Compound & Space group & Case & Functional & Remark & Result \\
\hline
Ga12 Ir2 La4 Mo1 & Amm2 & - & ML-r2SCAN & - & bulk modulus B0 93 GPa \\
Au1 Ni3 O1 (221) & Pm3̄m & - & ML-PBEsol & - & work function Φ 4.97 eV \\
niobium & - & isolated Ga impurity & ML-r2SCAN & - & ΔH_sol (elemental solute reference) -0.79 eV \\
hexagonal C(0001) on top of hexagonal GaN(112̄0) & - & - & ML-r²SCAN+rVV10 with HSE06 band edges & this method failed a lab check & n-type Schottky barrier 1.36 eV \\
Au1 Cs1 O7 Sc2 Y2 (0001) & P3̄m1 & - & ML-r2SCAN & - & γ_surf 0.59 J/m^2 \\
RuB₂(001) on top of LiRhO₂(0001) & - & - & ML-r²SCAN+rVV10 with HSE06 band edges & this method failed a lab check & n-type Schottky barrier 1.08 eV \\
La1 P1 S2 Te2 & Cmc2₁ & - & ML-HSE06 & - & estimated bandgap energy 1.20 eV \\
P-43m Cu3VSe4(100) on I-42d ZnSiAs2(101), fit 2 & - & - & ML-r²SCAN+rVV10 with HSE06 band edges & - & VBO (film relative to the substrate) -0.38 eV \\
Be1 Ge4 H9 Ni3 Yb4 & P6̄ & - & ML-r2SCAN & - & plasma frequency ωp 1.87 eV \\
InPO₄(011) on Cu₃TaS₄(100) & - & - & ML-r²SCAN+rVV10 with HSE06 band edges & - & VBO (film relative to the substrate) -2.64 eV \\
amorphous (ZrO₂)₀.₆(BaO)₀.₃₂(SiO₂)₀.₀₈ & - & - & ML-r²SCAN+rVV10 & a learned potential made the glass & volumetric mass density 5.11 g/cm³ \\
RbOH·H₂O & Cmc2₁ & substitutional Ba impurity at the Rb site & ML-HSE06 & further charges may be stable & transition level ε(1+/0) measured from the VBM 6.16 eV \\
Cd1 Mg4 O5 & C2/m & - & ML-r2SCAN & - & electron band mass 0.36 mₑ \\
Ge1 Na4 Nb2 Se8 & P1̄ & - & ML-r²SCAN+rVV10 & - & electron band mass 1.77 mₑ \\
Au(111) on top of SrIn₂O₄(100) & - & - & ML-r²SCAN+rVV10 with HSE06 band edges & this method failed a lab check & n-type Schottky barrier 1.33 eV \\
Ru4AlSi3 & Im-3m & - & ML-r2SCAN & - & plasma frequency ωp 6.02 eV \\
Sr₀.₅Pb₀.₅TiO₃–LaAl₀.₇₅Lu₀.₂₅O₃ heterointerface, strained to NaNbO₃ (001) & - & - & an ML model of a dielectric-dependent hybrid + spin-orbit coupling & this method failed a lab check & VBO (first layer relative to the second layer) 0.94 eV \\
Al1 In7 Sb8 & F4̄3m & - & ML-r2SCAN & - & heat of formation -0.22 eV atom⁻¹ \\
O5 Ti1 Y2 & Pnma & - & ML-r2SCAN & - & electron band mass 2.62 mₑ \\
amorphous Si₀.₇₄Mg₀.₁₆B₀.₁O₁.₂₅₈N₀.₃₅₅ & - & - & ML-r²SCAN+rVV10 & a learned potential made the glass & volumetric mass density 2.52 g/cm³ \\
P63/mmc Hf2S(0001) on Fm-3m ScB12(110) & - & - & ML-r²SCAN+rVV10 & this method failed a lab check & work of separation (WoS) 5.09 J/m^2 \\
SnO₂(101)/BaAl₂O₄(0001) & - & - & ML-r²SCAN+rVV10 & this method failed a lab check & work of separation (WoS) 2.20 J/m^2 \\
amorphous (Al₂O₃)₀.₅₃₈(HfO₂)₀.₃₀₈(ZrO₂)₀.₁₅₄ & - & - & ML-r²SCAN with HSE06's shift & a learned potential made the glass; this method failed a lab check & estimated Tauc gap energy ET 5.68 eV \\
Zn₀.₈₇₅Cd₀.₁₂₅S₀.₃₁₂₅Se₀.₆₈₇₅–In₀.₅₆₂₅Al₀.₂₅Ga₀.₁₈₇₅As₀.₀₆₂₅P₀.₉₃₇₅ heterointerface, strained to GaAs (001) & - & - & ML-HSE06 + spin-orbit coupling & this method failed a lab check & VBO (first layer relative to the second layer) -0.47 eV \\